ML-r2SCAN predicts that Ba<sub>2</sub>ZnSe<sub>2</sub>O<sub>7</sub> in P-42<sub>1</sub>m, tetragonal has a highest longitudinal phonon frequency at gamma of 836 cm-1.
ML-r2SCAN gives Co<sub>3</sub>Ni<sub>4</sub>Te<sub>12</sub> in Pnnm, orthorhombic a vibrational free energy (200 K) of -1.2 meV/atom.